Output of a DFT surrogate for possibly hypothetical materials (not calculations).

Task: estimate the ML-DFT (r2SCAN) result for the (201) surface plane of Cs16Na16Ir7RuO32 [C2/m].
Answer: surface formation energy 0.37 J m⁻²